Values estimated by a neural network for possibly hypothetical materials (not calculations)

With ML-DFT-r2SCAN, we obtain for Al2Ti4O11 (Cm, monoclinic) (remark: without LO-TO splitting) a highest zone-center phonon frequency of 894 cm-1. With ML-DFT-r2SCAN, we obtain for the (010) face of Ca2V3O9 (Cc, monoclinic) an ionization energy of 5.36 eV.